Rough figures, taken from calculations and perturbed at random

Within approximate HSE, the Al–B complex (Al(Si)–B(C)) in 4H-carborundum (P6_3mc) is found to have a binding energy E_b (Al(Si)^1- + B(C)^0 ⇌ (Al(Si)–B(C))^1-, energy cost of separating the pair) of 0.14 eV.

The Ga–Ti complex (Ga(Hf)–Ti(Hf)) in HfZrO4 (hafnium zirconate) (Pc) (modeled as an ordered alloy) was studied in approximate HSE (remark: the host may rearrange around Ga_Hf–Ti_Hf(+2); the host may rearrange around Ga_Hf(+1); the host may rearrange around Ti_Hf(+2)), where its binding energy E_b (Fermi level at the host's own trapped hole's level, energy cost of separating the pair) equals 0.37 eV.

The In–K complex (In(Sn)–K(Sn)) in α-tin(II) oxide was studied in approximate HSE, where its binding energy E_b (Fermi energy at the valence band edge, energy cost of separating the pair) equals -0.16 eV.

Within approximate HSE, the Sr–H complex (Sr(Hf)–H(i)) in o-hafnium(IV) oxide (Pca2_1) is found to have a binding energy E_b (Fermi energy at the conduction band edge, energy cost of separating the pair) of 0.33 eV.

Within approximate HSE, the F–Nb complex (F(O)–Nb(Ti)) in rutile titanium(IV) oxide (remark: sensitive to the host's soft mode) is found to have a binding energy E_b (F(O)^1+ + Nb(Ti)^1+ ⇌ (F(O)–Nb(Ti))^2+, energy cost of separating the pair) of 0.06 eV.

Within approximate HSE, the C–F complex (C(Al)–F(O)) in α-aluminum(III) oxide (remark: C_Al–F_O can rearrange into a lower defect) is found to have a binding energy E_b (Fermi energy at the valence band edge, energy cost of separating the pair) of 0.17 eV.

Within approximate HSE, the F–Hf complex (F(O)–Hf(Si)) in quartz (silicon(IV) oxide) (P3_221) is found to have a binding energy E_b (Fermi energy at the conduction band edge, energy cost of separating the pair) of 1.19 eV.

Ca on La's site next to interstitial H in rhombohedral LaAlO3 (R-3c) was studied in approximate HSE, where its binding energy E_b (Ca(La)^1- + H(i)^1+ ⇌ (Ca(La)–H(i))^0, energy cost of separating the pair) equals -0.03 eV.

The vacancy–H complex (V(O)–H(i)) in zircon-type hafnium(IV) silicate was studied in approximate HSE, where its binding energy E_b (V(O)^2+ + H(i)^1+ ⇌ (V(O)–H(i))^3+, energy cost of separating the pair) equals 0.02 eV.

Within approximate HSE, the As–In complex (As(N)–In(Ga)) in GaN (gallium mononitride) is found to have a binding energy E_b (neutral pair from neutral constituents, energy cost of separating the pair) of 0.04 eV.

Within approximate HSE, the Hf–Ti complex (Hf(Al)–Ti(Al)) in AlN (aluminium nitride) is found to have a binding energy E_b (Hf(Al)^1+ + Ti(Al)^1+ ⇌ (Hf(Al)–Ti(Al))^2+, energy cost of separating the pair) of -0.32 eV.

The N–vacancy complex (N(S)–V(W)) in tungstenite (tungsten(IV) sulfide) (P6_3/mmc) was studied in approximate HSE (remark: N_S–v_W(-3) may not be converged), where its binding energy E_b (N(S)^1- + V(W)^2- ⇌ (N(S)–V(W))^3-, energy cost of separating the pair) equals -0.67 eV.

Within approximate HSE, the Fe–Zn complex (Fe(Ga)–Zn(Ga)) in monoclinic gallium sesquioxide is found to have a binding energy E_b (Fe(Ga)^0 + Zn(Ga)^0 ⇌ (Fe(Ga)–Zn(Ga))^0, energy cost of separating the pair) of 0.58 eV.

Within approximate HSE, the P–vacancy complex (P(Se)–V(W)) in 2H-tungsten(IV) selenide (remark: P_Se–v_W can rearrange into a lower defect) is found to have a binding energy E_b (P(Se)^1- + V(W)^1- ⇌ (P(Se)–V(W))^2-, energy cost of separating the pair) of 0.3 eV.

Within approximate HSE, the Cl–Mg complex (Cl(O)–Mg(Zr)) in m-zirconium(IV) oxide (remark: the host may rearrange around Cl_O–Mg_Zr(+1)) is found to have a binding energy E_b (Cl(O)^1+ + Mg(Zr)^0 ⇌ (Cl(O)–Mg(Zr))^1+, energy cost of separating the pair) of 1.08 eV.

Within approximate HSE, interstitial H next to interstitial H in BN (F-43m) is found to have a binding energy E_b (H(i)^0 + H(i)^0 ⇌ (H(i)–H(i))^0, energy cost of separating the pair) of 3.71 eV.

Within approximate HSE, the N–Si complex (N(Ge)–Si(Ge)) in Ge (germanium) is found to have a binding energy E_b (N(Ge)^1- + Si(Ge)^0 ⇌ (N(Ge)–Si(Ge))^1-, energy cost of separating the pair) of 0.24 eV.

La on Zr's site next to interstitial H in ZrSiO4 (I41/amd) was studied in approximate HSE, where its binding energy E_b (La(Zr)^1- + H(i)^1+ ⇌ (La(Zr)–H(i))^0, energy cost of separating the pair) equals 0.29 eV.

B on C's site next to a vacancy of C in C (Fd-3m) was studied in approximate HSE (remark: B_C–v_C(-3) may not be converged), where its binding energy E_b (B(C)^1- + V(C)^2- ⇌ (B(C)–V(C))^3-, energy cost of separating the pair) equals -1.07 eV.

Within approximate HSE, the In–Sb complex (In(Si)–Sb(Si)) in Si (elemental silicon) is found to have a binding energy E_b (Fermi energy at the valence band edge, energy cost of separating the pair) of 0.57 eV.

Within approximate HSE, the O–vacancy complex (O(As)–V(Ga)) in GaAs (gallium monoarsenide) (remark: v_Ga can rearrange into a lower defect) is found to have a binding energy E_b (Fermi energy at mid-gap, energy cost of separating the pair) of 1.85 eV.

The Ga–vacancy complex (Ga(Zn)–V(Zn)) in InGaZnO4 (indium gallium zinc oxide) (P2/m) (modeled as an ordered alloy) was studied in approximate HSE, where its binding energy E_b (Fermi energy at mid-gap, energy cost of separating the pair) equals 0.65 eV.

Ge on In's site next to Zr on In's site in bixbyite In2O3 (Ia-3) was studied in approximate HSE, where its binding energy E_b (neutral pair from neutral constituents, energy cost of separating the pair) equals -0.18 eV.

The Cl–Cl complex (Cl(Te)–Cl(Te)) in CdTe (cadmium(II) telluride) was studied in approximate HSE (remark: the host may rearrange around Cl_Te–Cl_Te(0)), where its binding energy E_b (Fermi energy at the conduction band edge, energy cost of separating the pair) equals 0.48 eV.